These calculated values have been blurred a little, so none is exact

Hf0.5Zr0.5O2 in hafnia's polar orthorhombic form, with Hf and Zr in alternate (001) planes, F_O-V_Hf pair / approximate HSE06 (remark: the host may rearrange around F_O–v_Hf(0); F_O–v_Hf can rearrange into a lower defect) / transition level for 0/-3 relative to the VBM 1.21 eV
monoclinic HfO2, one Mg atom in place of a host Hf atom paired with a single Si atom replacing Hf at nearest-neighbour distance / approximate HSE06 (remark: the host may rearrange around Mg_Hf–Si_Hf(+1); a lower state of Mg_Hf–Si_Hf(+1) may be missing; the host may rearrange around Mg_Hf–Si_Hf(0)) / +1/0 charge-state transition energy above the VBM 0.15 eV